Rough figures, taken from calculations and perturbed at random

approximate HSE06 predicts that Sn on Si's site next to interstitial O in low quartz (SiO2) has a stabilization energy of the pair in Sn_Si(0) + O_i(-2) → Sn_Si–O_i(-2) of 1.16 eV.
approximate HSE06 predicts that the Ca_Ga-Fe_Ga pair in monoclinic Ga2O3 has a binding energy for all-neutral constituents of 0.31 eV.
approximate HSE06 gives N on Si's site next to Se on Si's site in silicon a binding energy (positive if they attract) (N_Si(0) + Se_Si(0) → N_Si–Se_Si(0)) of 2.34 eV.
approximate HSE06 predicts that F at a site normally held by O in the first coordination shell of the O vacancy in MgO (Fm-3m) has a binding energy of the +3 complex of -0.71 eV.
approximate HSE06 gives the nearest-neighbour pair of substitutional In on the Hf site and the Ca_Hf substitutional defect in monoclinic HfO2 (P21/c) (remark: the host may rearrange around Ca_Hf–In_Hf(0); the host may rearrange around Ca_Hf(0); the host may rearrange around In_Hf(+1)) a Fermi-level-dependent binding energy at the host's own trapped hole's level of 0.95 eV.
approximate HSE06 predicts that the H interstitial directly beside Cl at a site normally held by C in 4H-SiC (P63mc) has a +1/0 thermodynamic level (from VBM) of 2.25 eV.
approximate HSE06 predicts that interstitial As diffusion in YF3 (Pnma) (orthorhombic, charge -1) has a migration energy (in all three dimensions) of 0.69 eV.
approximate HSE06 gives a complex of a B_Si substitution and a H atom at an interstitial site in Si2N2O (Cmc21) (remark: B_Si–H_i(-2) is lower with its parts further apart) a binding energy (positive if they attract) (B_Si(-1) + H_i(-1) → B_Si–H_i(-2)) of -0.61 eV.
approximate HSE06 gives a vacancy on the oxygen site paired with the silicon vacancy in hafnon (HfSiO4) (remark: v_O–v_Si can rearrange into a lower defect; v_Si(-4) may not be converged; v_Si can rearrange into a lower defect) a pair binding energy (v_O(+1) + v_Si(-4) → v_O–v_Si(-3)) of 3.28 eV.
approximate r2SCAN predicts that the -2 state of O interstitial in ZnS (F-43m) (zinc-blende) has a migration energy (in all three dimensions) of 2.01 eV.
approximate HSE06 gives mobile interstitial C in charge state +2 in In0.5Ga0.5As, with In and Ga in alternate (001) planes (the real alloy is mostly random) a rate-limiting migration barrier (within the (0 0 1) plane) of 0.82 eV.
approximate HSE06 gives the oxygen vacancy in bixbyite Sc2O3 a +1/0 level, VBM-referenced of 3.95 eV.
approximate r2SCAN predicts that In atom at an interstitial site in charge state +1 in La2O3 (hexagonal) has a diffusion barrier (within the (0 0 1) plane) of 0.49 eV.
approximate HSE06 gives a complex of the Be-on-Al substitution and B on the Al sublattice at nearest-neighbour separation in wurtzite AlN (P63mc) a charge-conserving binding energy for B_Al(0) + Be_Al(-1) → B_Al–Be_Al(-1) of -0.49 eV.
approximate HSE06 predicts that C on N's site next to a vacancy of N in wurtzite GaN has a defect-pair binding energy for C_N(0) + v_N(+2) → C_N–v_N(+2) of 1.11 eV.
approximate HSE06 gives the 1NN complex of Cl on the O sublattice with Sn substituting for Zn in wurtzite ZnO (P63mc) an energy gain upon Cl_O(+1) + Sn_Zn(+1) + e⁻ → Cl_O–Sn_Zn(+1) of -0.43 eV.